# Machine-learning estimates for materials that may not exist

crystal  method  remark  work of separation [J/m²]
bilayer SnTe2  ML-r2SCAN+rVV10  this method failed a lab check  0.32
bilayer Ta2Pd3Te5  ML-r2SCAN+rVV10  this method failed a lab check  0.35
bilayer Br2PS2  ML-r2SCAN+rVV10  this method failed a lab check  0.19
bilayer NbIrTe4  ML-r2SCAN+rVV10  this method failed a lab check  0.36
bilayer PdSeO  ML-r2SCAN+rVV10  this method failed a lab check  0.44
bilayer YS3  ML-r2SCAN+rVV10  this method failed a lab check  0.33
bilayer TaTe4Br  ML-r2SCAN+rVV10  this method failed a lab check  0.30
bilayer TiOCl  ML-r2SCAN+rVV10  this method failed a lab check  0.22
bilayer NiI2  ML-r2SCAN+rVV10  this method failed a lab check  0.23
bilayer TaReTe4  ML-r2SCAN+rVV10  this method failed a lab check  0.35
bilayer MoCdTiO6  ML-r2SCAN+rVV10  this method failed a lab check  0.46
bilayer RbNbCl6  ML-r2SCAN+rVV10  this method failed a lab check  0.23
two-layer CuBiP2Se6 (bulk space group 148)  ML-r2SCAN+rVV10  this method failed a lab check  0.27
bilayer YOCl  ML-r2SCAN+rVV10  this method failed a lab check  0.27
bilayer BiAsO3  ML-r2SCAN+rVV10  this method failed a lab check  0.37
bilayer AgNb2Te4  ML-r2SCAN+rVV10  this method failed a lab check  0.45
bilayer GeS  ML-r2SCAN+rVV10  this method failed a lab check  0.46
bilayer Ta3IrS8  ML-r2SCAN+rVV10  this method failed a lab check  0.34
bilayer MgGa2Br4  ML-r2SCAN+rVV10  this method failed a lab check  0.22
bilayer AgI  ML-r2SCAN+rVV10  this method failed a lab check  0.24
bilayer VS3  ML-r2SCAN+rVV10  this method failed a lab check  0.34
bilayer ThTe2I2  ML-r2SCAN+rVV10  this method failed a lab check  0.21
bilayer Bi2NS2  ML-r2SCAN+rVV10  this method failed a lab check  0.36
bilayer Na2Pt(OH)6  ML-r2SCAN+rVV10  this method failed a lab check  0.62
bilayer NbS3  ML-r2SCAN+rVV10  this method failed a lab check  0.34
bilayer CrAgP2S6  ML-r2SCAN+rVV10  this method failed a lab check  0.25
bilayer InGeSe  ML-r2SCAN+rVV10  this method failed a lab check  0.25
bilayer BiTe2  ML-r2SCAN+rVV10  this method failed a lab check  0.35
bilayer ScBr3  ML-r2SCAN+rVV10  this method failed a lab check  0.18
bilayer SrAs2F12  ML-r2SCAN+rVV10  this method failed a lab check  0.23
bilayer AlSnTe3  ML-r2SCAN+rVV10  this method failed a lab check  0.27
bilayer CuI  ML-r2SCAN+rVV10  this method failed a lab check  0.26